Rough figures, taken from calculations and perturbed at random

HfO2 [P21/c], Ca_int [+2], monoclinic / approximate r2SCAN / long-range migration barrier (within the (-1 0 2) plane): 2.41 eV
θ-Al2O3, Al vacancy beside N at an O site / approximate HSE06 (remark: N_O–v_Al(+4) may not be converged; N_O–v_Al can rearrange into a lower defect; the host may rearrange around v_Al(+1)) / binding energy for N_O(+3) + v_Al(+1) → N_O–v_Al(+4): 6.28 eV
wurtzite GaN [P63mc], S on N's site next to interstitial H / approximate HSE06 / transition level above valence band (+2/0): 1.63 eV
4H-SiC, sulfur substituting for carbon next to a vacant carbon site / approximate HSE06 / binding energy for S_C(+2) + v_C(+1) → S_C–v_C(+3): -0.59 eV
diamond cubic Si [Fd-3m], aluminum atom occupying a silicon site paired with interstitial lithium / approximate HSE06 / binding energy (Fermi level at the conduction band's bottom): 0.6 eV
monoclinic ZrO2, empty O lattice site immediately neighbouring one Ta atom in place of a host Zr atom / approximate HSE06 / binding energy for Ta_Zr(0) + v_O(-1) + 2 e⁻ → Ta_Zr–v_O(-3): 0.21 eV
β-Ga2O3, S on O's site next to interstitial Ga / approximate HSE06 (remark: S_O–Ga_i(+3) may not be converged) / energy lowering upon pairing, S_O(0) + Ga_i(+3) → S_O–Ga_i(+3): 0.07 eV
Hf0.5Zr0.5O2 in hafnia's polar orthorhombic form, with Hf and Zr in alternate (001) planes, Mg on Hf's site next to Sr on Hf's site / approximate HSE06 (remark: the host may rearrange around Mg_Hf(0)) / charge-conserving binding energy for Mg_Hf(0) + Sr_Hf(0) → Mg_Hf–Sr_Hf(0): 1.63 eV